# Predictions of a model fitted to DFT for known or invented materials (not first-principles results)

Within ML-r²SCAN+rVV10, trigonal As4SnS7 (P-3m1, no. 164) is found to have a F_vib including zero-point energy at 200 K of 5.6 meV/atom.

Within ML-r2SCAN, rhombohedral Cr8GeSb3Se8S8 (R3m, no. 160) is found to have a F_vib including zero-point energy at 200 K of 16.6 meV/atom.

Within ML-r²SCAN+rVV10, monoclinic KPrSiSe4 (P21, no. 4) is found to have a F_vib including zero-point energy at 200 K of -1.1 meV/atom.

monoclinic NaZnSi3Ge3As7 (Cc, no. 9) was studied in ML-r2SCAN, where its F_vib including zero-point energy at 200 K equals 13.8 meV/atom.